Crystal; Space group; System; Functional; Remark; Result
Mn3Ni12Ge; P4/mmm, tetragonal; -; ML-r²SCAN; -; bulk over shear modulus 1.98
MgCl2; C2/m, monoclinic; -; ML-r²SCAN+rVV10; -; gap slope with pressure 37 meV/GPa
film of PtCoO2 (01-12) [R-3m] on LiGa (110) [Fd-3m]; -; -; ML-r²SCAN+rVV10; -; contact potential 1.09 eV
CuS2/InP (100); -; -; ML-r²SCAN with HSE06 band edges; this method failed a lab check; hole barrier 1.05 eV
CaBiO(BO3); Ccc2, orthorhombic; -; ML-r²SCAN; -; reflectance below the gap 0.105
Zr2CoAl3; R-3m, rhombohedral; -; ML-r²SCAN; -; magnetisation 0.096 T
CsLi2V3Bi6O18; Pmm2, orthorhombic; -; ML-r²SCAN+rVV10; -; vibrational free energy (200 K) 43.4 meV/atom
TiPt3/AlSb (110); -; -; ML-r²SCAN with HSE06 band edges; this method failed a lab check; hole barrier 0.51 eV
Na7NbP4; Pmn21, orthorhombic; -; ML-r²SCAN; -; total infrared intensity 3640 km/mol
Sc4SnTe4; C2/m; (001) surface; ML-r²SCAN+rVV10; -; tensile surface stress averaged over directions 0.23 N/m
LaY2Ir; Pnma; -; ML-r²SCAN; -; states at Fermi level 0.85 per eV per atom
Na7Mg8CdOF23; Pm, monoclinic; -; ML-r²SCAN; -; reflectance below the gap 0.0320
Ca5MnO6; C2/m, monoclinic; for T = 300 K; ML-r²SCAN+U; -; median free path (heat carriers) 19.5 nm
FeAsO2F2; I-42m, tetragonal; for T = 300 K; ML-r²SCAN+U; -; lattice thermal conductivity (c) 3.03 W/(m K)
FeB-structured TiSi (001)–NiAl (110) interface; -; -; ML-r²SCAN+rVV10; this method failed a lab check; contact angle 65 degrees
Hg2SnS4; P4122, tetragonal; -; ML-r²SCAN; -; minimum lattice thermal conductivity 0.476 W/(m K)